According to ML-r²SCAN+rVV10, HfCl4 (P2/c) has a hole effective mass of 4 m_0.